Machine-learning estimates, not calculations

## baddeleyite-type hafnium(IV) oxide, N_i-N_i complex
ML-HSE06 results
pairing energy for N_i′′′ + N_i′′′ ⇌ (N_i-N_i)′′′′′′ (energy cost of separating the pair): -1.05 eV